Estimates from a network trained on simulations for materials that may not exist (not calculations):

Compound  Functional  Remark  Electron barrier [eV]
TbHg (100) (Pm-3m)/Cu2SiSe3 (010) (Cc)  ML-r²SCAN+rVV10 with HSE06 band edges  this method failed a lab check; 4f levels left out  0.33
titanium nitride (100) (Fm-3m)/AlInP2 (001) (P-4m2) [zincblende (100)]  ML-r²SCAN+rVV10 with HSE06 band edges  this method failed a lab check  0.94
silver (100) (Fm-3m)/silver aluminum telluride (101) (I-42d)  ML-r²SCAN+rVV10 with HSE06 band edges  this method failed a lab check  1.11
copper (110) (Fm-3m)/zirconia (111) (Fm-3m)  ML-r²SCAN+rVV10 with HSE06 band edges  this method failed a lab check  1.11
cobalt monogermanide (001) (C2/m)/potassium magnesium hydride (110) (Pm-3m)  ML-r²SCAN+rVV10 with HSE06 band edges  this method failed a lab check  0.91
Ta2Se3 (10-1) (P2_1/m)/lithium antimonide (100) (Fm-3m)  ML-r²SCAN+rVV10 with HSE06 band edges  this method failed a lab check  1.31
tantalum nitride (10-10) (P-62m)/lead sesquioxide (10-1) (P2_1/c)  ML-r²SCAN+rVV10 with HSE06 band edges  this method failed a lab check  0.23
BaAg5 (11-21) (P6/mmm)/HgCdTe2 (112) (P-4m2) [zincblende (110)]  ML-r²SCAN+rVV10 with HSE06 band edges  this method failed a lab check  -0.22
R-3m Y2C(0001) on R-3m NaHoS2(0001)  ML-r²SCAN+rVV10 with HSE06 band edges  this method failed a lab check; 4f levels left out  1.30
cobalt (100) (Fm-3m)/barium zinc fluoride (010) (Cmc2_1)  ML-r²SCAN+rVV10 with HSE06 band edges  this method failed a lab check  1.36
dinickel boride (101) (I4/mcm)/magnesium phosphide (110) (Ia-3)  ML-r²SCAN+rVV10 with HSE06 band edges  this method failed a lab check  0.57
lanthanum monosulfide (100) (Fm-3m)/sodium peroxide (10-10) (P-62m)  ML-r²SCAN+rVV10 with HSE06 band edges  this method failed a lab check  0.73
LiPb (10-11) (R-3m)/AlInAs2 (112) (P-4m2) [zincblende (110)]  ML-r²SCAN+rVV10 with HSE06 band edges  this method failed a lab check  0.53
platinum (110) (Fm-3m)/zinc thioaluminate (110) (Fd-3m)  ML-r²SCAN+rVV10 with HSE06 band edges  this method failed a lab check  1.44
carbon (0001) (P6_3/mmc)/titanium trisulfide (001) (P2_1/m)  ML-r²SCAN+rVV10 with HSE06 band edges  this method failed a lab check  0.24
Im-3m Mo(110) on Fm-3m Ba2MgWO6(100)  ML-r²SCAN+rVV10 with HSE06 band edges  this method failed a lab check  0.73